Estimates, from a fitted model

Slide 4: ordered Zn0.6Cd1.4O3 at a glance
ML-estimated volume per atom V₀: 11.96 Å³

Slide 4: Na2ZrBr6O18 at a glance
ML-estimated volume per atom V₀: 15.42 Å³

Slide 4: Pnma CeO3S at a glance
ML-estimated volume per atom V₀: 13.91 Å³

Slide 4: YbNdTe3 at a glance
ML-estimated volume per atom V₀: 32.2 Å³

Slide 4: K3S3Cr (C2/c, no. 15) at a glance
ML-estimated volume per atom V₀: 28.0 Å³

Slide 4: LaGa at a glance
ML-estimated volume per atom V₀: 28.4 Å³

Slide 4: Ba3SiRhO6 (R-3c, no. 167) at a glance
ML-estimated volume per atom V₀: 15.08 Å³

Slide 4: TeH3AsO6 at a glance
ML-estimated volume per atom V₀: 11.58 Å³

Slide 4: RbZn2Cr2Cl11 at a glance
ML-estimated volume per atom V₀: 24.8 Å³

Slide 4: ordered Sr0.25Ca0.75O at a glance
ML-estimated volume per atom V₀: 15.05 Å³

Slide 4: C3H9KPF3 at a glance
ML-estimated volume per atom V₀: 10.71 Å³

Slide 4: GeH17S3N5 at a glance
ML-estimated volume per atom V₀: 10.12 Å³

Slide 4: Ba3GaSe4Br (Pnma, no. 62) at a glance
ML-estimated volume per atom V₀: 29.9 Å³

Slide 4: H8PtC4I4 at a glance
ML-estimated volume per atom V₀: 17.92 Å³

Slide 4: Al0.34Ga1.52N0.112Br0.028O3 (C2/m, no. 12) at a glance
ML-estimated volume per atom V₀: 11.18 Å³